Calculated results with some random noise added

{"compound": "hexagonal BeO (beryllium oxide)", "space_group": "P6₃mc, no. 186", "system": "interstitial nickel diffusion, wurtzite, 2+ charge state, unpaired electrons: 2", "method": "approximate r2SCAN", "2D migration barrier in the (0 0 1) plane [eV]": 1.7}